Surrogate-model predictions

1. 3C-SiC [F-43m], Cl in place of one C atom paired with a Li_i interstitial: ML-predicted HSE06 (remark: shallow levels aren't counted) ε(+3/+2) referenced to the valence band edge 1.03 eV